ML-r²SCAN+SOC predicts that Lu2SeS2 (Fddd) has a spin-splitting coefficient α for conduction electrons of 0.0000 eV Å. ML-r²SCAN+SOC gives MnTiS4 (manganese titanium sulfide) (C2/m, no. 12) a spin-splitting coefficient α for conduction electrons of 0.0000 eV Å. ML-r²SCAN+SOC predicts that CsSrNbS4 (cesium strontium niobium sulfide) (P21/m, no. 11) has a spin-splitting coefficient α for conduction electrons of 0.0000 eV Å. ML-r²SCAN+SOC gives LaYGa2O6 (Imm2) a spin-splitting coefficient α for conduction electrons of 0.0675 eV Å. ML-r²SCAN+SOC predicts that Rb5OICl2 (Immm) has a spin-splitting coefficient α for conduction electrons of 0.0000 eV Å. ML-r²SCAN+SOC gives Ba4Zn9SnAs10 (barium zinc tin arsenide) (C2/m, no. 12) a spin-splitting coefficient α for conduction electrons of 0.0000 eV Å. ML-r²SCAN+SOC predicts that BaNaScSe3 (Cmcm) has a spin-splitting coefficient α for conduction electrons of 0.0000 eV Å. ML-r²SCAN+SOC predicts that MnC10O2N8H8 (P-1) has a spin-splitting coefficient α for conduction electrons of 0.0000 eV Å. ML-r²SCAN+SOC predicts that Sr3Bi2Se6 (strontium bismuth selenide) (R-3m, no. 166) has a spin-splitting coefficient α for conduction electrons of 0.0000 eV Å. ML-r²SCAN+SOC predicts that As5BeGa3InLi (C2/c, no. 15) has a spin-splitting coefficient α for conduction electrons of 0.0313 eV Å. ML-r²SCAN+SOC gives F6GeMg (I222, no. 23) a spin-splitting coefficient α for conduction electrons of 0.0485 eV Å. ML-r²SCAN+SOC predicts that C6H8IN3O5 (P-1, no. 2) has a spin-splitting coefficient α for conduction electrons of 0.0000 eV Å. ML-r²SCAN+SOC gives Be5S4Se (I4/mmm) a spin-splitting coefficient α for conduction electrons of 0.0000 eV Å. ML-r²SCAN+SOC predicts that Bi4Cs6In4O13V4 (C2/c, no. 15) has a spin-splitting coefficient α for conduction electrons of 0.0000 eV Å. ML-r²SCAN+SOC predicts that CsF2HO6S2 (C2/c, no. 15) has a spin-splitting coefficient α for conduction electrons of 0.0000 eV Å. ML-r²SCAN+SOC gives Cu2Ge3Li2O11Si (C2/c, no. 15) a spin-splitting coefficient α for conduction electrons of 0.0000 eV Å.